Estimated by a model fitted to DFT

tetragonal CrO2(101)/cubic NbO(100) interface; ML-r2SCAN+rVV10; work of separation W_sep 3.8 J/m^2
L12 ThRh3(110)/tetragonal Mo5Si3(110) interface; ML-r2SCAN+rVV10; work of separation W_sep 4.9 J/m^2
cubic YZn(110)/cubic YB6(111) interface; ML-r2SCAN+rVV10; work of separation W_sep 2.3 J/m^2
tetragonal Nb5Te4(100)/tetragonal ZrSiSe(001) interface; ML-r2SCAN+rVV10; work of separation W_sep 0.3 J/m^2
Zr(0001) on Nb-ended Nb2AlC(0001) (211 MAX structure); ML-r2SCAN+rVV10 (remark: this method has passed no lab check, and failed one on pairs that react); work of separation W_sep 4.6 J/m^2
B1 ErAs(100)/tetragonal CaHI(001) interface; ML-r2SCAN+rVV10 (remark: this method failed a lab check: work of separation); work of separation W_sep 0.4 J/m^2
hcp Er(0001)/orthorhombic InGaN2(010) [wurtzite (10-10)] interface; ML-r2SCAN+rVV10 (remark: this method failed a lab check: work of separation); work of separation W_sep 3.4 J/m^2
Fm-3m Co(110) on R-3m SrZrN2(10-14); ML-r2SCAN+rVV10 (remark: this method failed a lab check: work of separation); work of separation W_sep 2.4 J/m^2
rhombohedral Ge4As2Te7(0001)/rhombohedral Bi2Se3(0001) interface; ML-r2SCAN+rVV10; work of separation W_sep 0.3 J/m^2
orthorhombic PdSi(011)/wurtzite-derived Mg2PN3(100) interface; ML-r2SCAN+rVV10 (remark: this method failed a lab check: work of separation); work of separation W_sep 1.6 J/m^2
hexagonal HfB2(10-11)/cubic ScPtSb(110) interface; ML-r2SCAN+rVV10 (remark: this method failed a lab check: work of separation); work of separation W_sep 2.5 J/m^2
CrSi2-type TaGe2(10-10)/tetragonal CuInS2(101) interface; ML-r2SCAN+rVV10 (remark: this method failed a lab check: work of separation); work of separation W_sep 1.6 J/m^2